# Approximate values from a learned model for real and hypothetical materials (not simulated directly)

We ran ML-r²SCAN+rVV10, from the Fermi surface on La7GeP5 (space group Cmcm) and found that its mean plasma energy ħω_p is 1.93 eV.